Q: What does ML-r²SCAN give for Ca2Ti6PPdW2 (space group P4mm)?
A: The free-carrier plasma frequency is 2.8 eV.

Q: What does ML-r²SCAN give for Y4GeAs2Se2 (space group P4/nmm)?
A: The free-carrier plasma frequency is 3.2 eV.

Q: What does ML-r²SCAN give for Mg2La5 (space group I4/mmm)?
A: The r2SCAN plasma frequency is 2.7 eV.

Q: What does ML-r²SCAN give for Ca2NiRh3Sn4 (space group P-4m2)?
A: The free-carrier plasma frequency is 4.0 eV.

Task: estimate the ML-r²SCAN result for Ce3Rh2In (space group Pnma).
Answer: free-carrier plasma frequency 1.4 eV

Task: estimate the ML-r²SCAN result for La3RhIn5 (space group Cmce).
Answer: free-carrier plasma frequency 2.2 eV

Task: estimate the ML-r²SCAN result for Ca3Au3In8 (space group Immm).
Answer: free-carrier plasma frequency 3.9 eV

Task: estimate the ML-r2SCAN+rVV10 result for LaAu2SnSb (space group I-4m2).
Answer: free-carrier plasma frequency 3.6 eV

Task: estimate the ML-r²SCAN result for YbAgBi (space group P63mc).
Answer: free-carrier plasma frequency 1.5 eV

Task: estimate the ML-r²SCAN result for Ta2Nb6O (space group I4/mmm).
Answer: free-carrier plasma frequency 5.5 eV

Task: estimate the ML-r²SCAN result for Ce3V4B10C3 (space group Pm).
Answer: free-carrier plasma frequency 1.7 eV

Q: What does ML-r²SCAN give for Y12Al9Si3IrPt12 (space group P4/mmm)?
A: The free-carrier plasma frequency is 2.9 eV.

Q: What does ML-r2SCAN+rVV10 give for CuPdS2 (space group Pmna)?
A: The free-carrier plasma frequency is 2.6 eV.

Task: estimate the ML-r2SCAN+rVV10 result for Sr8P5 (space group C2/m).
Answer: free-carrier plasma frequency 0.7 eV

Q: What does ML-r²SCAN give for Ca2GaZn4Si3 (space group P-4m2)?
A: The free-carrier plasma frequency is 4.5 eV.

Q: What does ML-r²SCAN give for Ti4Rh3Pt2 (space group Pbam)?
A: The free-carrier plasma frequency is 2.9 eV.

Task: estimate the ML-r²SCAN result for Ti9Nb3Ni11Ge12 (space group Immm).
Answer: free-carrier plasma frequency 1.5 eV

Q: What does ML-r²SCAN give for Pd5Au4Sn (space group P4/m)?
A: The free-carrier plasma frequency is 5.0 eV.

Q: What does ML-r²SCAN give for Mg3Sn2AuGe3 (space group P-62m)?
A: The free-carrier plasma frequency is 5.6 eV.

Task: estimate the ML-r2SCAN+rVV10 result for AuTeSe4 (space group C2/m).
Answer: free-carrier plasma frequency 3.5 eV

Task: estimate the ML-r2SCAN+rVV10 result for Ca2Hf2InSb8 (space group P3m1).
Answer: free-carrier plasma frequency 3.1 eV

Task: estimate the ML-r²SCAN result for CaLaPb2Sn2 (space group P63/mmc).
Answer: free-carrier plasma frequency 3.4 eV

Q: What does ML-r²SCAN give for GdPd3O2 (space group P6/mmm)?
A: The free-carrier plasma frequency is 3.4 eV.

Q: What does ML-r²SCAN give for Pt2Co3PdAs8 (space group R3m)?
A: The free-carrier plasma frequency is 3.3 eV.

Task: estimate the ML-r²SCAN result for TiPdCuAs (space group F-43m).
Answer: free-carrier plasma frequency 2.7 eV

Task: estimate the ML-r²SCAN result for TaRhZn (space group Cmcm).
Answer: free-carrier plasma frequency 4.4 eV

Q: What does ML-r2SCAN, from the Fermi surface give for CuZn3 (space group Cmcm)?
A: The mean plasma frequency is 8.6 eV.

Q: What does ML-r²SCAN give for TaMgAu2 (space group P4/mmm)?
A: The r2SCAN plasma frequency is 6.6 eV.

Task: estimate the ML-r²SCAN result for Sc2ReSi2 (space group C2/m).
Answer: free-carrier plasma frequency 2.1 eV

Task: estimate the ML-r²SCAN result for Hf2MnAl3 (space group P63/mmc).
Answer: free-carrier plasma frequency 2.0 eV

Task: estimate the ML-r²SCAN result for MgZr4Rh5 (space group P4/mmm).
Answer: free-carrier plasma frequency 4.7 eV

Q: What does ML-r²SCAN give for Ce2Ir4AuP3 (space group P-4m2)?
A: The free-carrier plasma frequency is 2.2 eV.